RbH2PO3 [#14], Cl incorporated on the O sublattice (ClO) / ML-r2SCAN with HSE06 band edges (remark: further charges may be stable) / (-/0) CTL below the CBM: 3.1 eV
Li2CN2 [#139], Ni incorporated on the Li sublattice (NiLi) / ML-DD-RSH-CAM (remark: further charges may be stable) / (-/0) CTL below the CBM: 1.5 eV
SnCdRb2Se2S2 [#42], N incorporated on the Se sublattice (NSe) / ML-r2SCAN with HSE06 band edges (remark: further charges may be stable) / (-/0) CTL below the CBM: 1.1 eV
enstatite (MgSiO3), Al incorporated on the Si sublattice (AlSi) / ML-hybrid DFT (HSE06) (remark: further charges may be stable) / (-/0) CTL below the CBM: 5.4 eV
HfAuBiTe4 [#31], vacant Bi site (VBi) / ML-r2SCAN+rVV10 with HSE06 band edges (remark: further charges may be stable) / (-/0) CTL below the CBM: 0.8 eV
ZnCd7Te8 [#216], N incorporated on the Te sublattice (NTe) / ML-r2SCAN+rVV10 with HSE06 band edges (remark: further charges may be stable) / (-/0) CTL below the CBM: 1.5 eV
ZnMg3O4 [#215], Cl incorporated on the O sublattice (ClO) / ML-r2SCAN with HSE06 band edges (remark: further charges may be stable) / (-/0) CTL below the CBM: 0.0 eV
Y2BaSi2O8 [#15], La incorporated on the Y sublattice (LaY) / ML-r2SCAN with HSE06 band edges (remark: further charges may be stable) / (-/0) CTL below the CBM: 0.5 eV
SnS2 [#186], Ta incorporated on the Sn sublattice (TaSn) / ML-hybrid DFT (HSE06) (remark: further charges may be stable) / (-/0) CTL below the CBM: 0.1 eV
V2Sr3O8 [#166], Se incorporated on the vanadium sublattice (Se_V) / ML-hybrid DFT (HSE06) (remark: further charges may be stable) / (-/0) CTL below the CBM: 1.4 eV
La2Ag2O2TeSe [P4mm], Eu on La's site / ML-DD-RSH-CAM (remark: further charges may be stable) / (-/0) CTL below the CBM: 1.3 eV
In2CaSe4 [#66], antisite In on the Ca sublattice (InCa) / ML-hybrid DFT (HSE06) (remark: further charges may be stable) / (-/0) CTL below the CBM: 1.3 eV
löllingite (FeAs2), P incorporated on the As sublattice (PAs) / ML-r2SCAN with HSE06 band edges (remark: further charges may be stable) / (-/0) CTL below the CBM: 0.3 eV
Zn2TeS [#8], antisite Te on the Zn sublattice (TeZn) / ML-r2SCAN+rVV10 with HSE06 band edges (remark: further charges may be stable) / (-/0) CTL below the CBM: 0.8 eV
AlMnSi [#107], Ga incorporated on the Si sublattice (GaSi) / ML-r2SCAN with HSE06 band edges (remark: further charges may be stable) / (-/0) CTL below the CBM: 1.8 eV
BeGeN2 [I-42d], As on Ge's site / ML-hybrid DFT (HSE06) (remark: further charges may be stable) / (-/0) CTL below the CBM: 0.5 eV
Ba2Si3O8 [#4], N incorporated on the O sublattice (NO) / ML-r2SCAN with HSE06 band edges (remark: further charges may be stable) / (-/0) CTL below the CBM: 4.1 eV
NbMg2N3 [#36], N interstitial (N_i) / ML-hybrid DFT (HSE06) (remark: further charges may be stable) / (-/0) CTL below the CBM: 1.7 eV
PtO2 [#58], N incorporated on the O sublattice (NO) / ML-r2SCAN with HSE06 band edges (remark: further charges may be stable) / (-/0) CTL below the CBM: 0.2 eV
Y3LuO6 [#5], vacant O site (VO) / ML-hybrid DFT (HSE06) (remark: further charges may be stable) / (-/0) CTL below the CBM: 0.2 eV
beta-BeO, Li incorporated on the Be sublattice (LiBe) / ML-r2SCAN with HSE06 band edges (remark: further charges may be stable) / (-/0) CTL below the CBM: 6.9 eV
ScBaF5 [#14], F interstitial (F_i) / ML-hybrid DFT (HSE06) (remark: further charges may be stable) / (-/0) CTL below the CBM: 6.5 eV
CdLi4Ge2TeS6 [#9], vacant Cd site (VCd) / ML-hybrid DFT (HSE06) (remark: further charges may be stable) / (-/0) CTL below the CBM: 2.1 eV
ZrZnN2 [P4/nmm, no. 129], K incorporated on the Zn sublattice / ML-hybrid DFT (HSE06) (remark: further charges may be stable) / (-/0) CTL below the CBM: 2.0 eV
Cd3Te2Se [#9], Li incorporated on the Cd sublattice (LiCd) / ML-DD-RSH-CAM (remark: further charges may be stable) / (-/0) CTL below the CBM: 1.5 eV
W2Ag2O7 [#2], interstitial H atom (H_i) / ML-DD-RSH-CAM (remark: further charges may be stable) / (-/0) CTL below the CBM: 0.4 eV
Ruddlesden–Popper Zr2Ba3O7, antisite Zr on the Ba sublattice (ZrBa) / ML-hybrid DFT (HSE06) (remark: further charges may be stable) / (-/0) CTL below the CBM: 0.2 eV
Ag2SeO3 [#14], Sb incorporated on the O sublattice (SbO) / ML-r2SCAN with HSE06 band edges (remark: further charges may be stable) / (-/0) CTL below the CBM: 1.5 eV
TaZnO3Cl [#2], antisite Ta on the Zn sublattice (TaZn) / ML-hybrid DFT (HSE06) (remark: further charges may be stable) / (-/0) CTL below the CBM: 0.8 eV
MgGeN2 [#141], Cr incorporated on the Mg sublattice (CrMg) / ML-DD-RSH-CAM (remark: further charges may be stable) / (-/0) CTL below the CBM: 0.1 eV
CaBa2B2As4 [#12], K incorporated on the Ba sublattice (KBa) / ML-hybrid DFT (HSE06) (remark: further charges may be stable) / (-/0) CTL below the CBM: 0.9 eV
K3BAs2 [C2/c], Si on B's site / ML-r2SCAN+rVV10 with HSE06 band edges (remark: further charges may be stable) / (-/0) CTL below the CBM: 0.9 eV